# Approximate values from a learned model for real and hypothetical materials (not calculations)

Formula, Symmetry, System, Method, Remark, Result
trigonal La3Ir2Pt, P-31m, -, ML-r2SCAN meta-GGA, -, bulk modulus 89 GPa
rhombohedral MgTa2B6 (01-12), R-3m, -, ML-r2SCAN+rVV10, -, γ_surf 3.23 J/m2
orthorhombic AcLuO3 (100), Pnma, -, an ML model of the study of adsorption in HSE06 (starting from r2SCAN's structures), -, E_ads of OH (HSE06) 0.69 eV
"CdS/Si0.34375Ge0.65625 heterostructure, (110) orientation, at the in-plane lattice constant of Si", -, -, ML-HSE06 with spin–orbit coupling, this method failed a lab check, valence band lineup (first layer measured from the second layer) -1.59 eV
MnWTe4, P-3m1, -, ML-r2SCAN+rVV10, -, shear modulus μ 20.9 GPa
monoclinic Pd8Si2Bi, C2/m, -, ML-r2SCAN meta-GGA, -, plasma energy ħω_p 4.64 eV
TmAgSe2, P212121, Nd on Ag's site, ML-r2SCAN with HSE06 band edges, further charges may be stable; 4f levels left out, (+1/0) level relative to the valence band maximum 1.83 eV
In0.5625Ga0.4375As0.9375P0.0625/In0.25Al0.1875Ga0.5625As0.5Sb0.5 on AlAs0.75Sb0.25(001), -, -, ML-HSE06 with spin–orbit coupling, this method failed a lab check, conduction band lineup (second layer measured from the first layer) 0.58 eV
orthorhombic MgAlPS, Pmm2, -, ML-HSE06 hybrid DFT, -, predicted band gap 2.58 eV
HfSnP, I41md, -, ML-r2SCAN meta-GGA, -, shear modulus μ 59 GPa
AgRu on amorphous SiO2, -, -, ML-r2SCAN meta-GGA, a learned potential made the glass, work of separation W_sep without relaxation 0.21 J/m2
"In0.25Al0.0625Ga0.6875Sb/Al0.625Ga0.375As0.75Sb0.25 heterostructure, (001) orientation, at the in-plane lattice constant of InAs", -, -, ML-HSE06 with spin–orbit coupling, this method failed a lab check, valence band lineup (first layer measured from the second layer) 0.54 eV